Estimated by a model fitted to DFT

formula, symmetry, system, method, remark, result
α-Al2O3, "R-3c, #167", Li at the Al position complexed with Zn at the Al position (Li(Al)–Zn(Al)), ML-predicted hybrid DFT (HSE06), -, "pairing energy ((Li(Al)–Zn(Al))′′ formed from Li(Al)′ + Zn(Al)′, positive if bound) -0.07 eV"
monoclinic HfO2, "P2_1/c, #14", Ba at the Hf position complexed with Ni at an interstitial site (Ba(Hf)–Ni(i)), surrogate hybrid DFT (HSE06), shallow levels aren't counted, trap level E_t − E_v (+3/+2) 0.65 eV